Approximate values from a learned model for real and hypothetical materials (not calculations).

We ran ML-r²SCAN on RbH [Fm-3m, No. 225] (300 K) and found that its isotopically pure lattice thermal conductivity is 4.8 W/(m K).